Surrogate-model predictions

With ML-r2SCAN+rVV10, we obtain for a PdCoO2 (0001)/TaN (10-11) [P-6m2] stack a work of separation (WoS) of 5.56 J/m2.

With ML-r2SCAN+rVV10, we obtain for a NiGe (011)/HfH2 (101) stack a work of separation (WoS) of 2.36 J/m2.

Calculations on a HfMo2 (100)/YAg (110) stack with ML-r2SCAN+rVV10 yield a work of separation (WoS) of 3.28 J/m2.

With ML-r2SCAN+rVV10, we obtain for a Nb3Ge (100)/SrMnO3 (100) stack (remark: this method failed a lab check: work of separation) a work of separation (WoS) of 4.2 J/m2.

With ML-r2SCAN+rVV10, we obtain for W(110) on TiAl-ended Ti3AlC(001) (antiperovskite structure) (remark: this method has passed no lab check, and failed one on pairs that react) an interfacial cleavage energy of 4.16 J/m2.

Calculations on a CdO (100)/BaSnF6 (01-12) stack with ML-r2SCAN+rVV10 yield a work of separation (WoS) of 0.48 J/m2.

Calculations on Pm-3m ScRh3(100) on Fm-3m CaO(100) with ML-r2SCAN+rVV10 (remark: this method failed a lab check: work of separation) yield a work of separation (WoS) of 1.17 J/m2.

With ML-r2SCAN+rVV10, we obtain for a Ru2Si (010)/Ti3AlN (110) stack a work of separation (WoS) of 5.01 J/m2.

Calculations on a MgPd (100)/Ta2Si (211) stack with ML-r2SCAN+rVV10 yield a work of separation (WoS) of 3.6 J/m2.

Calculations on I-4 ZnGa2Se4(100) on P21/m PbTi3O7(100) with ML-r2SCAN+rVV10 yield a work of separation (WoS) of 0.24 J/m2.

With ML-r2SCAN+rVV10, we obtain for P6/mmm CoSn(0001) on Pm-3m TbMg(100) a work of separation (WoS) of 3.39 J/m2.

With ML-r2SCAN+rVV10, we obtain for Pm-3m LaPd3(100) on P63/mcm Zr5Al3C(10-10) a work of separation (WoS) of 3.94 J/m2.